# ML estimates for materials that may not exist (not first-principles results)

amorphous 72.2SiO₂-11.1La₂O₃-10BaO-6.7MgO (mol%) / ML-r2SCAN (remark: a learned potential made the glass) / static k value 9.0
VO(SO₄) (Cc, No. 9), (010) slab / ML-r2SCAN+U+rVV10 / E_vac − E_VBM 7.26 eV
Ba₉Tl₃Fe₄B₃O₂₄ (R-3, No. 148) / ML-r2SCAN+U and HSE06 / electronic contribution to the dielectric constant 4.18
amorphous HfO₂/IrRu interface / ML-r2SCAN (remark: a learned potential made the glass) / W_sep (unrelaxed) 2.11 J/m2
Ca₂Mg₃Pt₂Pb intermetallic (Cm, No. 8) / ML-r2SCAN / shear elastic modulus 25.8 GPa
Sc₃Pt₂In intermetallic (P4/mmm, No. 123) / ML-r2SCAN / B0 111 GPa
LaCrO3 (C2/c) / ML-HSE06 / estimated VBM–CBM gap 4.19 eV
Ba₂RaGe₂OS₆ (P-42₁m, No. 113), at 300 K / ML-r2SCAN / isotopically pure lattice thermal conductivity 1.21 W/m·K